Nd2Sc0.6Fe0.4NbO7 is characterized by a room-temperature ML-estimated bandgap of 2.4 eV.
AgCl0.4Br0.6 sample notes — ML-estimated band gap should be 2.6 electronvolts.
Key facts about ClCTi
• ML-estimated elastic modulus: 75 GPa
The ML-estimated volume per atom of Ca2Li3O6Sb is of order 10.8 Å³.
SrReH9 / ML-estimated band gap energy / 3.43 electron-volts
fwiw the ML-estimated lattice parameter a of cubic ZrSiPd2 [Fm-3m, cubic] is 6.7 Å
Ti0.9Sn0.1N is described by an ML-estimated linear thermal expansion coefficient of 9.3 10⁻⁶/K.
The room-temperature ML-estimated Debye temperature for Ga0.98Ge0.02 is approximately 290 kelvin.
Typical value at room temperature, ML-estimated highest Γ-point phonon frequency of MoS2O9: 1500 cm⁻¹
FLuSe has an ML-estimated formation enthalpy of -3.00 eV/atom.
By comparison, the ML-estimated formation enthalpy per atom of Sr2MoO5 is -2.80 eV/atom.
GeSiTe3 shows an ML-estimated band gap of around 0.76 eV.